formula  space group  case  functional  remark  result
ordered In₀.₅Ga₀.₅F₃  P1  -  ML-r2SCAN  -  formation energy -2.85 eV/atom
MoP₂(111)/MgMoN₂(0001)  -  -  ML-r2SCAN+rVV10 with HSE06 band edges  this method failed a lab check  electron barrier 1.48 eV
MoRe on amorphous ZrO2  -  -  ML-r2SCAN  a learned potential made the glass; this method failed a lab check  effective work function 4.08 eV
(101̄2) O₂SSr₃ surface  P3̄m1  from the bulk band edges  ML-HSE06  -  ionization energy 4.57 eV
a-HfSiO₄–Ta₃Pt interface  -  -  ML-r2SCAN  a learned potential made the glass  unrelaxed work of separation 2.10 J/m²
Au₄Cu₄Ga  I4/mmm  -  ML-r2SCAN  -  plasma frequency 7.29 eV
Fe₉Ga₄LaN  I4/mcm  -  ML-r2SCAN  -  bulk modulus 130 GPa
Tb(0001) covered by Bi₄Se₃(0001)  -  -  ML-r2SCAN+rVV10  this method failed a lab check  work of separation 2.62 J/m²
amorphous As55Mg24La21 oxide  -  -  an ML model of a learned potential  -  density 4.33 g/cm³
ordered In₀.₄Al₀.₆N  Pna2₁  -  ML-HSE06  -  estimated band gap 2.97 eV
InMoO₄  P3̄m1  -  ML-r2SCAN+U  without LO-TO splitting  highest zone-center phonon frequency 983 cm-1
F₁₂MgSb₂  P1̄  -  ML-r2SCAN and r2SCAN+rVV10  -  static dielectric constant 4.46
Au(111) on Ga-ended Ti2GaC(0001) (211 MAX structure)  -  -  ML-r2SCAN+rVV10  this method failed a lab check  work of separation 2.54 J/m²
Zr2PdN  Cmcm  -  ML-r2SCAN  -  estimated band gap 0.00 eV
IrSi(101)/Hf₂N₂S(011̄1)  -  -  ML-r2SCAN+rVV10 with HSE06 band edges  this method failed a lab check  electron barrier 0.46 eV
In₃La₃Mg₂₃Ni₁₅Y₃  P2/m  -  ML-r2SCAN  -  estimated band gap 0.00 eV
CaCu₂Si  P2₁/c  -  ML-r2SCAN, quasi-harmonic to first order  -  mean linear thermal expansion at 300 K by r2SCAN 15.1 10⁻⁶/K
Ba₄In₂MnPd₄Rh  P1  -  ML-r2SCAN  -  bulk modulus 45.0 GPa
BaO₆ScSr₂  P2₁/c  -  ML-r2SCAN  -  formation energy -2.71 eV/atom
interface of β-Al₀.₂₅In₀.₂₅Ga₁.₅O₃ with β-(Al₀.₇₅Ga₀.₂₅)₂O₃ on a (001) β-Al₁.₂₅Ga₀.₇₅O₃ substrate  -  -  an ML model of a dielectric-dependent hybrid + spin-orbit coupling  this method failed a lab check  electron barrier from the first layer into the second 1.47 eV
Br₂Ge₂Te  R3̄m  Te(Br) defect, Δμ at the growth limit of lowest defect ΔHf  ML-r2SCAN with HSE06 band edges  further charges may be stable  formation energy with Fermi level in mid gap -0.05 eV
amorphous SiO₂/HfO₂ stack with an oxide layer whose cations are 50% europium and 50% yttrium  -  -  ML-r2SCAN  a learned potential made the glass; this method failed a lab check; the HfO2 is largely crystalline  threshold shift -0.417 V
Hg3Cd4O6I2  P3m1  -  ML-r2SCAN  -  shear modulus 11.7 GPa
Zr4AuPd5  P4/mmm  -  ML-r2SCAN  -  estimated band gap 0.00 eV
melt-quenched amorphous Nb₀.₇₁Ti₀.₂₉Ox  -  -  ML-r2SCAN+rVV10  a learned potential made the glass  Young's modulus 79 GPa
(010) Ag₃Co₃O₁₈Si₂Zr₄ surface  P1̄  from the bulk band edges  ML-r2SCAN+U  -  ionization energy 6.16 eV
HfLi₁₀S₁₇V₅  P2₁/m  -  ML-r2SCAN  -  bulk modulus 45.8 GPa
(131̄) Cu₈In₃Pd₃Si₂Zr₃ surface  C2  -  ML-r2SCAN  -  work function 4.36 eV
Ba₅Mg₃Sn₄Zn₃  P6̄m2  -  ML-r2SCAN  -  plasma frequency 1.84 eV
a-Al₂O₃–Ag₃Pt interface  -  -  ML-r2SCAN  a learned potential made the glass; this method failed a lab check  effective work function 4.34 eV
Na4PbO3(O2)  P-1  (011) surface  ML-r2SCAN  -  surface energy 0.59 J/m2
AgSb₂Sm  P4/nmm  -  ML-r2SCAN  -  phonon-limited resistivity at 300 K 22.4 μΩ cm